Machine-learning estimates, not calculations

Task: estimate the surrogate r2SCAN+rVV10 result for P42/mnm RuO2(100) on P63/mmc TlInS2(10-12) (remark: this method failed a lab check: work of separation).
Answer: work of separation W_sep 0.72 J m⁻²

Task: estimate the surrogate r2SCAN+rVV10 result for Pm-3n V3Ge(111) on P-6m2 TaN(11-20).
Answer: work of separation W_sep 4.3 J m⁻²